Output of a DFT surrogate for known or invented materials (not calculations)

formula	space group	system	functional	result
Co₁₁La(210) slab	I4₁/amd	-	ML-r²SCAN	r²SCAN ΔE_ads(S) -2.8 eV
GeLaTi(113) slab	P4/nmm	-	an ML model of the study of adsorption in HSE06+D4 (starting from r2SCAN's structures)	energy of adsorption of oxygen from D4-corrected HSE06 -3.3 eV
B₅Co₆In₂Nb₂Y₄(100) slab	I4̄m2	-	ML-RPBE	DFT (RPBE) adsorption energy for H* -0.8 eV
As₆Rh₇Sn₄(111) slab	Im3̄m	-	an ML model of the study of adsorption in HSE06+D4 (starting from r2SCAN's structures)	energy of adsorption of sulfur from D4-corrected HSE06 -0.8 eV
Al₂HfSe₅(010) slab	Cmcm	-	an ML model of the study of adsorption in HSE06 (starting from r2SCAN+rVV10's structures)	ΔE_S* (HSE06) 0.9 eV
Cu₃NbS₄ (copper niobium sulfide)	P4̄3m	(100) surface	an ML model of the study of adsorption in HSE06 (starting from r2SCAN+rVV10's structures)	ΔE_S* (HSE06) 0.7 eV
Bi₅CoLa₆O₁₈(001) slab	P1̄	-	ML-RPBE	DFT (RPBE) adsorption energy for O* 2.4 eV
Ge₄NiPd₃(012) slab	P2₁/m	-	ML-RPBE	DFT (RPBE) adsorption energy for H* 0.0 eV